Approximate values: calculated results with some random noise added.

This section concerns a Mg–Si defect pair (Mg_{Hf}–Si_{Hf}) in ordered Hf0.5Zr0.5O2 (Pc, alloy with ordered site occupancy) (remark: some electrons of Mg_Hf–Si_Hf(-4) may be the host's own; Mg_Hf–Si_Hf(-4) may not be converged), whose metastable (-4/-3) charge transition level below the CBM in approximate HSE06 hybrid DFT is 0.28 eV.
What does approximate HSE06 hybrid DFT give for the metastable (-4/-3) charge transition level below the CBM of a C–C defect pair (C_{O}–C_{O}) in sapphire (alumina) (remark: C_O–C_O(-4) may not be converged; a level of C_O–C_O may be missing)? about 1.84 eV.
In the approximate HSE06 hybrid DFT description of interstitial H (H_{i}) in zinc-blende aluminum arsenide, the metastable (-1/0) charge transition level below the CBM is about 1.68 eV.
The metastable (+3/+4) charge transition level below the CBM for a Lu–S defect pair (Lu_{Hf}–S_{O}) in monoclinic hafnium oxide (P2_1/c) (remark: a level of Lu_Hf–S_O may be missing), according to approximate HSE06 hybrid DFT, is about 4.91 eV.
Using approximate HSE06 hybrid DFT, we find that the metastable (+2/+3) charge transition level below the CBM for a S–Li defect pair (S_{O}–Li_{i}) in monoclinic hafnium oxide (P2_1/c) (remark: a level of S_O–Li_i may be missing) is 2.94 eV.
Evaluating the metastable (-2/-1) charge transition level below the CBM for a Be–H defect pair (Be_{B}–H_{i}) in boron nitride (BN) (F-43m) with approximate HSE06 hybrid DFT gives about 1.53 eV.
For reference, the approximate HSE06 hybrid DFT metastable (0/+1) charge transition level below the CBM for C on O's site next to Mg on Zr's site in monoclinic ZrO2 (P21/c) is 1.46 eV.
Result for a C–Mg defect pair (C_{O}–Mg_{In}) in bixbyite indium oxide (remark: C_O–Mg_In(+5) may not be converged), approximate HSE06 hybrid DFT level, metastable (+4/+5) charge transition level below the CBM: 0.63 eV.
In approximate HSE06 hybrid DFT, the metastable (-3/-2) charge transition level below the CBM associated with a Sc–Sr defect pair (Sc_{Hf}–Sr_{Hf}) in hafnium oxide (HfO2) (Pca2_1) is about 4.4 eV.
The approximate HSE06 hybrid DFT result for the metastable (-3/-2) charge transition level below the CBM of a F–H defect pair (F_{O}–H_{i}) in wurtzite beryllium oxide (P6_3mc) is about 0.43 eV.
Property: metastable (0/+1) charge transition level below the CBM; system: a La–La defect pair (La_{Zr}–La_{Zr}) in zirconium silicate (ZrSiO4) (I4_1/amd); approximate HSE06 hybrid DFT value: about 5.96 eV.
Entry for a P–vacancy defect pair (P_{Si}–V_{N}) in beta-silicon nitride (remark: P_Si–v_N can rearrange into a lower defect): approximate HSE06 hybrid DFT metastable (-3/-2) charge transition level below the CBM = 1.7 eV.
The approximate HSE06 hybrid DFT functional places the metastable (0/+1) charge transition level below the CBM for a Li–N defect pair (Li_{Zn}–N_{Se}) in zinc-blende ZnSe (F-43m) (remark: the host may rearrange around Li_Zn–N_Se(+1)) at 1.62 eV.
Evaluating the metastable (0/+1) charge transition level below the CBM for N on O's site next to Ta on Hf's site in HfZrO4 (Pc, an ordered alloy) with approximate HSE06 hybrid DFT gives about 3.7 eV.
If you need the metastable (+4/+5) charge transition level below the CBM for a Mg–N defect pair (Mg_{Hf}–N_{O}) in o-hafnium oxide (Pca2_1) (remark: the host may rearrange around Mg_Hf–N_O(+5); Mg_Hf–N_O(+5) may not be converged), approximate HSE06 hybrid DFT gives about 4.84 eV.
The short answer is that the approximate HSE06 hybrid DFT metastable (+1/+2) charge transition level below the CBM for a N–N defect pair (N_{O}–N_{O}) in monoclinic gallium oxide is about 0.88 eV.
Q: What is the approximate HSE06 hybrid DFT metastable (+7/+8) charge transition level below the CBM for a C–vacancy defect pair (C_{O}–V_{O}) in cubic indium oxide (remark: C_O–v_O(+8) may not be converged; the host may rearrange around C_O–v_O(+8))? A: about 2.23 eV.
For a Si–H defect pair (Si_{Hf}–H_{i}) in ordered Hf0.5Zr0.5O2 (Pc, alloy with ordered site occupancy), the metastable (0/+1) charge transition level below the CBM expected from approximate HSE06 hybrid DFT is 0.75 eV.
